Predictions of a model fitted to DFT for known or invented materials

Calculations on the (11-21) surface of ErRh3B2 in P6/mmm with ML-DFT (PBEsol) yield a workfunction of 4.44 eV.
With ML-DFT (r2SCAN), we obtain for amorphous P2O5-B2O3-MgO (16.5 mol% B2O3 and 16.5 mol% MgO, balance P2O5) (remark: a learned potential made the glass) a static dielectric constant ε0 of 4.74.
Calculations on amorphous Fe51P34Si15 with ML-DFT (r2SCAN) (remark: a learned potential made the glass) yield a formation energy of -0.12 eV/atom.
With ML-r2SCAN+rVV10 with HSE06 band edges, we obtain for the ML BiOI/AuAl2(111) interface (remark: this method failed a lab check) an electron Schottky barrier of -0.55 eV.
Calculations on Ba2Cu2FeO6 in R-3m with ML-r2SCAN+U yield a plasma energy of 1.47 eV.
Calculations on the neutral Si vacancy in MnNSiTa2 in R3 (silicon-rich environment) with ML-DFT (r2SCAN) yield a formation enthalpy of 2.33 eV.
Calculations on a Mo3Ga/GaSb(110) stack with ML-DFT (r2SCAN) yield a specific interfacial energy of 1.42 J/m².
Calculations on amorphous Si0.55Sr0.31Ba0.14OxNy (N/(N+O) = 0.48) with ML-DFT (r2SCAN) (remark: a learned potential made the glass) yield a static dielectric constant ε0 of 11.5.